Estimates, from a fitted model

ML-estimated modulus of compression [GPa]
Ti4Ru2O is 230
NaLi12Mg2IBr16 is 23.1
Ge(Mo3S4)2 is 85
HfTiS is 140
Ni0.1Fe0.9 is 146
Mn0.94Fe0.06CoGe is 122
Tm0.2La0.8C2 (I4/mmm) is 81
Sm2Ge2S7 is 49.0
Cd4Ga3B4H3O16 is 100
MoP0.8B0.2 is 243
Mg0.8Ca0.2Si1.2 is 62
YTlO3 is 149
Ti0.61Zr0.39 is 96
PbGaO3 is 132
Ba0.42Ni4Sb9.5Sn2.5 (Im-3) is 78
nickel(II) metaphosphate is 81